Surrogate-model predictions

- Bi₂GeO₅(110) (Cmc2₁) covered by PtSn(101̄0) (P6₃/mmc): surrogate r2SCAN+rVV10 (remark: this method failed a lab check: work of separation) work of separation 1.29 J/m²